Surrogate-model predictions

With ML-estimated DFT-HSE06, we obtain for Al on Hf's site next to interstitial vanadium (V, which isn't a vacancy) in monoclinic HfO2 in P21/c an association energy (positive means attraction) for Al(Hf)⁻ + vanadium(i)⁺ -> (Al(Hf)-vanadium(i))⁰ of 1.07 eV.